Sr₃Ti₃O₈ (Pmma) | ML-HSE06 | predicted band gap: 0.00 eV